Estimates, from a fitted model

# ML-estimated band gap energy [eV]; ML-estimated thermal conductivity k [W/(m K)]; ML-estimated bulk modulus B [GPa]; ML-estimated polycrystalline shear modulus [gigapascals]; ML-estimated point of fusion [K]
Mg$_{0.99}$Al$_{0.01}$As$_{0.01}$Se$_{0.99}$: 4.4 3.6 63 39 1800
Mg10Sn3Ge2Se20: 1.9 1.1 43 21 1200
InAg(TeO$_{4}$)$_{2}$ (P2/c): 2.5 3.8 110 45 1200
Y$_{2}$Se$_{5}$S$_{13}$: 2.0 1.5 16 10 620
LiLaO$_{2}$: 5.3 2.9 100 52 1900
Cs$_{2}$CuI$_{2}$Cl$_{2}$: 1.7 0.48 14 5.5 640
Rb2ReI6: 1.5 0.59 13 6.1 830
La$_{3}$GdCo$_{4}$O$_{12}$: 1.0 3.5 160 80 1900
AgSc0.06Dy0.94O2: 3.5 3.9 120 35 1900
Na$_{4}$O$_{3}$: 3.1 4.0 50 27 1000
Rb$_{11}$Tl$_{6}$Cl$_{29}$: 3.2 0.68 13 6.3 670
Pr$_{3}$Tl$_{2}$S$_{3}$I$_{5}$: 2.4 0.57 23 12 1100
TaAg$_{5}$As$_{2}$S$_{8}$: 1.8 0.27 38 14 910
Ce$_{4}$Se$_{3}$N$_{2}$: 1.6 2.2 72 37 2000
ZrInCl3: 1.6 1.5 20 10 700
Sr$_{0.06}$Pb$_{0.94}$Se: 0.31 1.4 51 26 1300
Mg$_{0.69}$Mn$_{0.31}$SnO$_{2}$: 2.1 2.2 65 33 1300
Be$_{3}$CrN$_{4}$: 2.3 27 180 120 1900
Gd5Zn6S7O4: 2.7 1.6 80 41 1600
Pr$_{2}$W$_{2}$O$_{7}$: 0.42 3.2 160 75 2000
CsSrGdS$_{3}$: 3.8 1.4 41 24 1800
Rb$_{1.78}$Cs$_{0.22}$TeBr$_{6}$: 2.1 0.43 15 7.1 960
Na$_{2}$C$_{2}$I$_{2}$O$_{5}$: 3.9 1.3 22 10 660
LiNiAsO$_{4}$: 4.2 4.6 100 57 1500
MgO3Si0.2Ti0.8: 3.9 3.3 170 90 1800
Si3BAsP: 1.2 26 100 74 1500
Rb2Zn10Si2Se9S6: 2.9 1.0 42 21 1300
Ag$_{3}$SeO$_{0.38}$I$_{0.62}$: 0.79 0.24 50 13 960
Dy$_{4}$S$_{4}$O$_{3}$: 2.5 3.3 90 42 1800
Cr$_{0.94}$W$_{0.06}$AsO$_{4}$: 3.0 6.8 90 64 1500
Na$_{2}$Cu(CrO$_{4}$)$_{2}$ (P2$_{1}$/c): 1.5 2.1 40 19 900
SmSbSe$_{3}$: 0.8 0.68 50 22 1200